These calculated values have been blurred a little, so none is exact

Task: estimate the approximate HSE06 result for one Ba atom in place of a host Hf atom paired with Ba at a site normally held by Hf at nearest-neighbour distance in monoclinic HfO2.
Answer: binding energy for E_F pinned at the conduction band's bottom 0.14 eV